About these data: all values are estimated by a machine-learned model of the named method and are neither calculated nor measured. Some random noise has been added.

For Se_O–Na_i in ceria (CeO2) (Fm-3m, No. 225), the ML-HSE06 binding energy Eb for neutral pair from neutral constituents (positive means attraction) is about -0.1 eV.
We report the ML-r2SCAN interfacial segregation energy for the Zn interstitial placed at the a-SnO2-on-Si(001) interface (remark: an idealized interface; a learned potential made the glass) as about -2.6 eV.
Modelling the Zr(Si)-Sn(Ge) complex in zincblende SiGe (chemically ordered alloy) with ML-HSE06, one finds that the binding energy (positive if they attract) (between neutral defects) is 0.7 eV.
The E_bind (neutral defects, energy cost of separating the pair) that ML-HSE06 assigns to a vanadium interstitial defect paired with substitutional Na on the Ce site in ceria (CeO2) (Fm-3m, no. 225) is 4.70 eV.
ML-r2SCAN segregation energy per dopant atom for an interface between a-SrO and SiGe(001) containing the Te-on-Si substitution (remark: an idealized interface; a learned potential made the glass): -0.9 eV.
According to ML-HSE06, the binding energy of the complex (positive means attraction) for neutral defects for O on Ge's site next to Re on Ge's site in diamond-cubic Ge (Fd-3m) equals about 2.0 eV.
Note on a nearest-neighbor La_Si–In_Si pair in zincblende SiGe (long-range-ordered alloy): complex binding energy (positive means attraction) for neutral pair from neutral constituents with ML-HSE06 is about 0.4 eV.
ML-r2SCAN predicts the minimum segregation energy (interface minus semiconductor interior, at the most favourable site) for substitutional Mg on the Si site where Hf meets Si(001) (remark: an idealized interface) to be -3.4 eV.
We consider bismuth at the gallium position neighboring scandium in an interstitial position in zinc-blende gallium arsenide (F$\bar{4}$3m, #216), for which the ML-HSE06 binding energy E$_b$ (neutral pair from neutral constituents, positive = bound) is 0.5 eV.
ML-HSE06 binding energy (positive if they attract) (between neutral defects) for the vanadium interstitial next to a scandium atom occupying an indium lattice site in bixbyite In2O3: 0.53 eV.
For Al(001) deposited over Cl at an areal density of 3.3 nm^-2 on LaScO3(100) (remark: this method failed a lab check: a work of adhesion's change between two substrates), we find the ML-r²SCAN+rVV10 relaxed adhesion energy (work per area to split the interface, minimized over which surface keeps the impurity) to be about 1.39 J/m^2.
The table lists the ML-r²SCAN+rVV10 interfacial work of separation for a layer of Sb(0001) on a substrate of Ni2Si(100) with 5.4 atoms/nm² of Cr sandwiched between them (remark: this method has passed no lab check, and failed one on pairs that react) as about 1.8 J/m^2.
